Estimates, from a fitted model

Columns: ML-estimated rigidity modulus [GPa]; ML-estimated highest phonon frequency [cm⁻¹]
Nd₄TeO₉ is 72 720
Eu₂S₃ is 33.7 283
Y₄Zr₂Cr₄SnC₇ is 84 686
ZrNiF₆ is 25.4 650
Ba₀.₉₂Ni₄Sb₁₀.₄₃Sn₁.₅₇ is 42.6 220
Tl₂ZnPdO₄ is 27.8 625
Ni₃P₂Se₈ (Cmce, No. 64) is 17.9 489
Ta₄Co₄Ge₇ is 94 320
CsBiF4 is 15.3 437
IF₃ (iodine trifluoride) is 8.9 601
K₄BeAs₁.₂P₀.₈ is 8.4 736
Mg₂Si₀.₄₉Sn₀.₅Bi₀.₀₀₉₆Sb₀.₀₀₀₄ is 39.7 268
V₂Ni is 70 337
Sr₂La₅Al₄CoO₁₇ is 89 781
LaCo₄Si₃Sb₉ is 62 354
BaPr2Al2O7 (I4/mmm) is 98 724
YBaF₅ is 32.9 464
Fe₀.₉₉SiNi₀.₀₁ is 118 449
Cu2In0.02Ge0.98I3 is 10.7 226
S₂Fe₁₇ is 70 387
Ru₀.₅₉Pt₀.₄₁ is 148 233
Al₂FeGdO₉Sm₂ is 95 765
TeMoW (Im-3m, No. 229) is 38.5 273
Cu₂Si₃O₈ is 44.7 1071
Rb2WH4O6 is 9.7 2582
MgMn₃Pt₃F₂₀ is 22.7 601
AlSiMo is 123 449
AlCCo₂ is 92 610
Fe0.94Ni0.06 is 72 314
NiNbV is 71 339
Bi6OsRh3 is 31.3 207
Al₀.₆₂B₂.₃₈Ir₂ is 111 760